Approximate values: calculated results with some random noise added.

At the approximate HSE06 hybrid DFT level, the (0/+) defect level below the bottom of the conduction band for a defect pair of a Li interstitial and a substitutional Zn impurity at the Ga site in beta-gallium oxide is about 4.01 eV.
Next is V_O-mediated C_O diffusion in beryllium oxide (P6_3mc, hexagonal, wurtzite, neutral), where approximate HSE06 hybrid DFT puts the migration energy barrier Em parallel to the (0 0 1) plane at 2.48 eV.
Question: For the MnS (100)/Ta3I7 (001) interface, what is the valence-band offset (MnS minus Ta3I7) in approximate r²SCAN+rVV10 with HSE06 band edges? Answer: 0.5 eV.
The approximate r²SCAN+rVV10 with HSE06 band edges prediction for the valence-band offset (WSeS minus BiOCl) of BiOCl on WSeS (remark: this method failed a lab check: barrier for holes) is about 2.38 eV.
As for a substitutional Ge impurity at the Si site in alpha-quartz silica, the (-/0) defect level above the top of the valence band with approximate r2SCAN meta-GGA comes out at 6.42 eV.
Next is substitutional In on Ge site 4, coordinated by 1 Ti, 1 Ge and 3 Si, in atomic layer 3 of the Si0.5Ge0.5/amorphous Ti0.33(Si,Ge)0.67 interface (sample 4), where approximate r²SCAN (VASP, relaxed, cutoff ev: 450, datasets: semicore, force limit: 0.015, spin orbit: False) puts the E_seg (bulk → site) at about -0.7 eV.
In approximate HSE06 hybrid DFT, the metastable (3-/2-) defect level below the bottom of the conduction band associated with Li on Al's site next to interstitial H in wurtzite AlN (P63mc) is 1.97 eV.
The approximate r2SCAN meta-GGA energy on the substitutional site in the interior of Ge relative to the main interface site for C in place of Ge or Si at the interface of Si0.5Ge0.5 on Ge(001) (1.55×10¹⁴ per cm²) (remark: the alloy is an ordered stand-in) is about 0.21 eV.
As for a Σ9(221) grain boundary in Mo, second form, with its roomy atom taken out, the per-defect segregation energy with approximate r²SCAN (Ansatz, on a learned potential's structure, mesh ang: 32) comes out at about -3.07 eV.
Entry for the interface between the GaP film and the Si(001) substrate: approximate r2SCAN meta-GGA conduction-band offset (GaP minus Si) = 0.32 eV.
For the unrelaxed interfacial cleavage energy for the Bi (0001)/ML α-In2Se3 (octahedral In down) junction, the approximate r²SCAN+rVV10 value is 0.0 J/m2.
The conduction-band offset (CdAs2 minus ZnPdF6) for the CdAs2 (100)/ZnPdF6 (01-12) interface, according to approximate r²SCAN+rVV10 with HSE06 band edges, is -0.11 eV.
Within approximate r²SCAN with hybrid band edges, the conduction-edge offset (Hf0.7Si0.3O2 relative to Ge) for HfxSi1−xO2 (x = 0.7)/Ge (remark: a learned potential made the glass; this method failed its lab check) comes to about 3.3 eV.
If approximate r²SCAN (Ansatz, on a learned potential's structure, grain ang: 11.5, mesh ang: 24, relaxed ang: 8.5) is used for a Σ13(134) GB in Ir with C_i (site 3) + F_Ir (roomy site) + N_Ir (tight site), the resulting per-defect segregation energy is -1.47 eV.
